Surrogate-model predictions

Calculations on Cd(0001) on Mo-ended Mo3Si(001) (A15 structure) with ML-predicted r2SCAN+rVV10 (remark: this method has passed no lab check, and failed one on pairs that react) yield a work of separation of 2.21 J/m². Calculations on B2 TiRe(110) grown on orthorhombic Ti9Se2(010) with ML-predicted r2SCAN+rVV10 yield a work of separation of 3.64 J/m².